Machine-learning estimates, not calculations

We ran ML-HSE on In on Ce's site next to Se on O's site in ceria (CeO2) (Fm-3m) and found that its binding energy ((In(Ce)-Se(O))′ from In(Ce)′ + Se(O)×, positive = bound) is 0.92 eV.
When Mn(B)–Y(B) in c-boron nitride is calculated with ML-predicted HSE, the binding energy (EF = Ev + Eg/2, positive = bound) is 0.54 eV.
We ran ML-predicted HSE on F(Ge)–Sn(Ge) in germanium (Ge) and found that its binding energy ((F(Ge)-Sn(Ge))•• from F(Ge)•• + Sn(Ge)×, positive = bound) is 0.61 eV.
When Ga(O)–W(Zr) in m-zirconium dioxide is calculated with surrogate HSE, the binding energy (EF = Ev + Eg/2, positive = bound) is 0.84 eV.
We ran estimated HSE on Mg on Al's site next to interstitial C in zinc-blende AlAs (F-43m) and found that its binding energy ((Mg(Al)-C(i))× from Mg(Al)′ + C(i)•, positive = bound) is 0.8 eV.
When Ga(C)–Ti(Si) in 4H-silicon carbide is calculated with ML-predicted HSE, the binding energy ((Ga(C)-Ti(Si))′ from Ga(C)′ + Ti(Si)×, positive = bound) is 0.37 eV.
When Cl(N)–K(i) in aluminum nitride (AlN) is calculated with surrogate HSE, the binding energy (neutral defects, positive = bound) is 0.94 eV.
When Se(Si)–Cu(i) in silicon (Si) is calculated with surrogate HSE, the binding energy (EF = Ev + Eg/2, positive = bound) is 0.31 eV.